According to ML-r2SCAN+rVV10, YCu5(0001) (P6/mmm) grown on NdOCl(001) (P4/nmm) (remark: this method failed a lab check) has a work of separation (WoS) of 0.61 J m-2. At the ML-r2SCAN+rVV10 level, HgCdO2(11-1) (C2/m) grown on Ga2O3(100) (C2/m) (remark: this method failed a lab check) shows a work of separation (WoS) of 0.81 J m-2. At the ML-r2SCAN+rVV10 level, CaMg2N2(10-11) (P-3m1) grown on KH(100) (Fm-3m) (remark: this method failed a lab check) shows a work of separation (WoS) of 0.43 J m-2. At the ML-r2SCAN+rVV10 level, Cu2CdSiTe4(001) (I-42m) grown on InP(100) (F-43m) (remark: this method failed a lab check) shows a work of separation (WoS) of 1.33 J m-2. According to ML-r2SCAN+rVV10, MoTe2(0001) (P63/mmc) grown on Pd2Si(0001) (P-62m), lattice match 3 (remark: this method failed a lab check) has a work of separation (WoS) of 1.09 J m-2. At the ML-r2SCAN+rVV10 level, PbBr2(001) (Pnma) grown on MgTe2(100) (Pa-3) (remark: this method failed a lab check) shows a work of separation (WoS) of 0.34 J m-2. According to ML-r2SCAN+rVV10, BaWO4(001) (I41/a) grown on Ba3In2O6(001) (I4/mmm) (remark: this method failed a lab check) has a work of separation (WoS) of 0.88 J m-2. At the ML-r2SCAN+rVV10 level, Ti5Te4(110) (I4/m) grown on MgI2(0001) (P-3m1) (remark: this method failed a lab check) shows a work of separation (WoS) of 0.19 J m-2. At the ML-r2SCAN+rVV10 level, P3121 IrGe4(10-10) on I41/amd ScVO4(101) (remark: this method failed a lab check) shows a work of separation (WoS) of 0.91 J m-2. At the ML-r2SCAN+rVV10 level, BaMg2Sb2(0001) (P-3m1) grown on Pd3Sn(111) (Pm-3m) (remark: this method failed a lab check) shows a work of separation (WoS) of 1.72 J m-2. At the ML-r2SCAN+rVV10 level, TaN(100) (Fm-3m) grown on HfSiO4(101) (I41/amd) (remark: this method failed a lab check) shows a work of separation (WoS) of 1.53 J m-2. According to ML-r2SCAN+rVV10, Y2C(0001) (R-3m) grown on Ga2O3(01-12) (R-3c) (remark: this method failed a lab check) has a work of separation (WoS) of 3.09 J m-2. According to ML-r2SCAN+rVV10, CoGa3(100) (P42/mnm) grown on AlN(0001)B (P63mc), lattice match 3 (remark: this method failed a lab check) has a work of separation (WoS) of 2.76 J m-2. At the ML-r2SCAN+rVV10 level, GeS(100) (Pnma) grown on NbAs(001) (I41md) (remark: this method failed a lab check) shows a work of separation (WoS) of 2.76 J m-2. At the ML-r2SCAN+rVV10 level, SrMg2Sb2(0001) (P-3m1) grown on BeS(110) (F-43m) (remark: this method failed a lab check) shows a work of separation (WoS) of 0.35 J m-2. According to ML-r2SCAN+rVV10, SrTiO3(100) (Pm-3m) grown on Ag2MoO4(110) (Fd-3m) (remark: this method failed a lab check) has a work of separation (WoS) of 1.14 J m-2. At the ML-r2SCAN+rVV10 level, InGaSb2(001) (P-4m2) [zincblende (100)] grown on AlInP2(001) (P-4m2) [zincblende (100)] (remark: this method failed a lab check) shows a work of separation (WoS) of 1.24 J m-2. According to ML-r2SCAN+rVV10, Pd3Te2(110) (Cmcm) grown on CuGaSe2(101) (I-42d) (remark: this method failed a lab check) has a work of separation (WoS) of 0.96 J m-2. According to ML-r2SCAN+rVV10, I41md NbP(001) on Fd-3m Nd2Sn2O7(100) (remark: this method failed a lab check) has a work of separation (WoS) of 2.82 J m-2. According to ML-r2SCAN+rVV10, NiAl(110) (Pm-3m) grown on CoPt(001) (P4/mmm) (remark: this method failed a lab check) has a work of separation (WoS) of 4.18 J m-2. According to ML-r2SCAN+rVV10, ZrN(100) (Fm-3m) grown on ScPt(110) (Pm-3m) (remark: this method failed a lab check) has a work of separation (WoS) of 2.09 J m-2. According to ML-r2SCAN+rVV10, MgSc2S4(110) (Fd-3m) grown on C(100) (Fd-3m) (remark: this method failed a lab check) has a work of separation (WoS) of 1.27 J m-2. According to ML-r2SCAN+rVV10, Fm-3m Co(111) on Fd-3m Gd2Ti2O7(110) (remark: this method failed a lab check) has a work of separation (WoS) of 0.93 J m-2. According to ML-r2SCAN+rVV10, R-3m RbPrSe2(10-11) on Fddd RuAl2(001) (remark: this method failed a lab check) has a work of separation (WoS) of 0.84 J m-2. At the ML-r2SCAN+rVV10 level, HgF2(110) (Fm-3m) grown on NaInSe2(10-14) (R-3m) (remark: this method failed a lab check) shows a work of separation (WoS) of 1.15 J m-2. According to ML-r2SCAN+rVV10, MgCl2(0001) (P-3m1) grown on TaO2(110) (P42/mnm) (remark: this method failed a lab check) has a work of separation (WoS) of 0.24 J m-2. According to ML-r2SCAN+rVV10, TlSe(100) (I4/mcm) grown on GeO2(10-11) (P3121) (remark: this method failed a lab check) has a work of separation (WoS) of 0.92 J m-2. According to ML-r2SCAN+rVV10, InP(100) (F-43m) grown on LiCl(100) (Fm-3m) (remark: this method failed a lab check) has a work of separation (WoS) of 0.33 J m-2. At the ML-r2SCAN+rVV10 level, ZrC(100) (Fm-3m) grown on BaPdS2(110) (Cmcm) (remark: this method failed a lab check) shows a work of separation (WoS) of 0.63 J m-2. According to ML-r2SCAN+rVV10, Ta2Se3(10-1) (P21/m) grown on ZrO2(100) (Pca21), lattice match 3 (remark: this method failed a lab check) has a work of separation (WoS) of 0.48 J m-2. At the ML-r2SCAN+rVV10 level, Nb(110) (Im-3m) grown on PbF2(110) (Fm-3m), lattice match 2 (remark: this method failed a lab check) shows a work of separation (WoS) of 1.62 J m-2. At the ML-r2SCAN+rVV10 level, Cmcm CaAg(001) on Amm2 BaTiO3(010) (remark: this method failed a lab check) shows a work of separation (WoS) of 1.56 J m-2.